Machine-learning estimates, not calculations

At the ML-HSE06 level, a single H interstitial and Ta at a site normally held by Al side by side in α-Al2O3 (remark: shallow levels aren't counted) shows a transition level above valence band (0/-1) of 6.73 eV.
At the estimated HSE06 level, a B atom occupying a Si site next to Pd in place of one Si atom in 4H-SiC (remark: shallow levels aren't counted) shows a +1/0 charge-state transition energy above the VBM of 0.2 eV.
At the surrogate HSE06 level, tin at a hafnium site next to a V_Hf vacancy in polar orthorhombic HfO2 (remark: shallow levels aren't counted) shows a thermodynamic -2/-4 level above the valence band of 2 eV.
According to estimated HSE06, Sb on Zr's site next to Zn on Hf's site in HfZrO4 (space group Pc) (an ordered alloy) (remark: shallow levels aren't counted) has a transition level above valence band (-1/-3) of 4.19 eV.